Estimated by a model fitted to DFT

With estimated hybrid DFT (HSE06), we obtain for a pair made of a vanadium interstitial defect and a manganese interstitial defect in m-ZrO2 a binding energy (positive if they attract) (Mn_i(0) + vanadium_i(+1) → Mn_i–vanadium_i(+1)) of 0.61 eV. Calculations on the O_{i}–B_{Hf} complex in monoclinic HfO2 with ML-estimated hybrid DFT (HSE06) yield a binding energy (positive if they attract) (B_Hf(-1) + O_i(-2) → B_Hf–O_i(-3)) of 0.45 eV. With ML-predicted hybrid DFT (HSE06), we obtain for the Va_{Si}–As_{C} complex in 4H-SiC a binding energy (positive if they attract) (As_C(+1) + v_Si(-2) → As_C–v_Si(-1)) of 3.68 eV. Calculations on Be on In's site next to interstitial Be in bixbyite In2O3 [Ia-3] with estimated hybrid DFT (HSE06) yield a binding energy (positive if they attract) (Fermi level at the host's own trapped hole's level) of 0.17 eV. Calculations on the Mo_{Al}–Mg_{Al} complex in AlN with surrogate hybrid DFT (HSE06) yield a binding energy (positive if they attract) (between neutral defects) of 3.31 eV. Calculations on the Mn_{i}–B_{Ge} complex in rutile GeO2 [P42/mnm, No. 136] with ML-predicted hybrid DFT (HSE06) yield a binding energy (positive if they attract) (B_Ge(-1) + Mn_i(+1) → B_Ge–Mn_i(0)) of 1.63 eV. Calculations on a pair made of a vanadium interstitial defect and a substitutional palladium dopant in Si with estimated hybrid DFT (HSE06) yield a binding energy (positive if they attract) (Pd_Si(0) + vanadium_i(+1) → Pd_Si–vanadium_i(+1)) of 1.26 eV. With ML-estimated hybrid DFT (HSE06), we obtain for the Mn_{i}–Na_{Al} complex in corundum (Al2O3) a binding energy (positive if they attract) (Na_Al(-2) + Mn_i(0) → Na_Al–Mn_i(-2)) of 0.4 eV. With estimated hybrid DFT (HSE06), we obtain for the Y_{Zn}–F_{O} complex in ZnO a binding energy (positive if they attract) (between neutral defects) of -0.54 eV. Calculations on Sb on Si's site next to Sn on Si's site in α-quartz SiO2 [P3221] with ML-hybrid DFT (HSE06) yield a binding energy (positive if they attract) (Sb_Si(+1) + Sn_Si(0) → Sb_Si–Sn_Si(+1)) of -0.01 eV. With surrogate hybrid DFT (HSE06), we obtain for the Fe_{i}–Va_{C} complex in cubic diamond (C) a binding energy (positive if they attract) (v_C(-2) + Fe_i(0) → v_C–Fe_i(-2)) of 7.31 eV. Calculations on the C_{i}–S_{N} complex in beta-Si3N4 with ML-hybrid DFT (HSE06) yield a binding energy (positive if they attract) (S_N(+1) + C_i(+1) → S_N–C_i(+2)) of -0.68 eV. With ML-hybrid DFT (HSE06), we obtain for the Mo_{B}–Cd_{B} complex in h-BN [P63/mmc, No. 194] a binding energy (positive if they attract) (Cd_B(-1) + Mo_B(0) → Cd_B–Mo_B(-1)) of 0.6 eV. Calculations on the K_{In}–Ga_{Zn} complex in monoclinic InGaZnO4 [P2/m, No. 10] (an ordered alloy) with ML-predicted hybrid DFT (HSE06) yield a binding energy (positive if they attract) (Ga_Zn(+1) + K_In(-1) → Ga_Zn–K_In(0)) of 0.46 eV. Calculations on the Te_{O}–Si_{Sn} complex in rutile SnO2 [P42/mnm, No. 136] with surrogate hybrid DFT (HSE06) yield a binding energy (positive if they attract) (between neutral defects) of 0.84 eV. Calculations on the Ni_{i}–Va_{O} complex in wurtzite BeO [P63mc, No. 186] with surrogate hybrid DFT (HSE06) yield a binding energy (positive if they attract) (between neutral defects) of 1.66 eV.